Q: What does ML-r²SCAN+rVV10 give for Pt(111) bonded to WSi-terminated W$_5$Si$_3$(110) (W5Si3 structure)?
A: The spacing is 1.85 Å.

Q: What does ML-r²SCAN+rVV10 give for Re(0001) bonded to InTaO$_4$(010) (wolframite structure)?
A: The spacing is 1.91 Å.

Task: estimate the ML-r²SCAN+rVV10 result for Bi(0001) bonded to N-terminated Ti$_3$AlN(111) (antiperovskite structure).
Answer: spacing 1.76 Å

Task: estimate the ML-r²SCAN+rVV10 result for CuPd(110) bonded to B-terminated ReB$_2$(0001) (rhenium diboride structure).
Answer: spacing 1.76 Å

Q: What does ML-r²SCAN+rVV10 give for Ir(001) on Ta2B(101) (CuAl2 structure)?
A: The spacing is 1.78 Å.

Q: What does ML-r²SCAN+rVV10 give for NiAl(110) bonded to NbC(001) (rock salt structure)?
A: The spacing is 2.12 Å.

Task: estimate the ML-r²SCAN+rVV10 result for Ni(001) on Li2O(110) (antifluorite structure).
Answer: spacing 2.07 Å

Q: What does ML-r²SCAN+rVV10 give for Au(001) bonded to VC(110) (rock salt structure)?
A: The spacing is 2.02 Å.

Task: estimate the ML-r²SCAN+rVV10 result for Pt3Sn(111) on CaMoO4(001) (scheelite structure).
Answer: spacing 2.35 Å

Task: estimate the ML-r²SCAN+rVV10 result for TiAl(101) on ZrSiO4(101) (zircon structure).
Answer: spacing 2.04 Å

Q: What does ML-r²SCAN+rVV10 give for Ir(001) bonded to ZnO(10−10) (wurtzite structure)?
A: The spacing is 2.02 Å.

Q: What does ML-r²SCAN+rVV10 give for Nb(110) bonded to VC(001) (rock salt structure)?
A: The spacing is 1.56 Å.

Task: estimate the ML-r²SCAN+rVV10 result for Ga(010) bonded to TiN(001) (rock salt structure).
Answer: spacing 2.66 Å

Task: estimate the ML-r²SCAN+rVV10 result for Ir(001) bonded to C-terminated MoC(0001) (tungsten carbide structure).
Answer: spacing 1.36 Å

Q: What does ML-r²SCAN+rVV10 give for Rh(001) bonded to CeO$_2$(111) (fluorite structure)?
A: The spacing is 1.63 Å.

Task: estimate the ML-r²SCAN+rVV10 result for Pt(111) on TaC(001) (rock salt structure).
Answer: spacing 2.21 Å

Task: estimate the ML-r²SCAN+rVV10 result for Pd(111) bonded to V$_2$C(111) (ζ-Fe2N structure).
Answer: spacing 1.46 Å

Task: estimate the ML-r²SCAN+rVV10 result for Cr(110) bonded to Nb$_2$C(01−11) (anti-CdI2 structure).
Answer: spacing 2.06 Å

Q: What does ML-r²SCAN+rVV10 give for Cu$_3$Au(111) bonded to Li$_2$SiO$_3$(100) (lithium metasilicate structure)?
A: The spacing is 2.39 Å.

Task: estimate the ML-r²SCAN+rVV10 result for Cr(110) bonded to Ca-terminated CaSnO$_3$(010) (orthorhombic perovskite structure).
Answer: spacing 2.20 Å

Task: estimate the ML-r²SCAN+rVV10 result for Pt(001) bonded to ZrC(110) (rock salt structure).
Answer: spacing 1.80 Å

Task: estimate the ML-r²SCAN+rVV10 result for Na(110) bonded to MgF$_2$(110) (rutile structure).
Answer: spacing 1.86 Å

Task: estimate the ML-r²SCAN+rVV10 result for Cr(110) bonded to NbB(010) (CrB structure).
Answer: spacing 2.26 Å

Task: estimate the ML-r²SCAN+rVV10 result for Bi(0001) bonded to La-terminated La$_2$SiO$_5$(010) (X1 oxyorthosilicate structure).
Answer: spacing 2.53 Å

Q: What does ML-r²SCAN+rVV10 give for Rh(001) bonded to BaO-terminated BaTiO$_3$(001) (cubic perovskite structure)?
A: The spacing is 2.75 Å.

Task: estimate the ML-r²SCAN+rVV10 result for Al(001) on Ta-ended Ta2N(10−11) (ε-Fe2N structure).
Answer: spacing 1.32 Å

Q: What does ML-r²SCAN+rVV10 give for In(101) bonded to KCl(001) (rock salt structure)?
A: The spacing is 3.50 Å.

Task: estimate the ML-r²SCAN+rVV10 result for Li(110) bonded to Li$_2$O(111) (antifluorite structure).
Answer: spacing 2.33 Å

Task: estimate the ML-r²SCAN+rVV10 result for K(110) bonded to Ti$_2$N(101) (anti-rutile structure).
Answer: spacing 2.54 Å

Task: estimate the ML-r²SCAN+rVV10 result for Pt$_3$Sn(111) bonded to HfGeO$_4$(001) (scheelite structure).
Answer: spacing 2.29 Å

Task: estimate the ML-r²SCAN+rVV10 result for TiN(001) on Ti-ended Ti5Si3(0001) (Mn5Si3 structure).
Answer: spacing 1.76 Å

Q: What does ML-r²SCAN+rVV10 give for Cu(001) bonded to Ti-terminated Ti$_2$AlC(0001) (211 MAX structure)?
A: The spacing is 2.16 Å.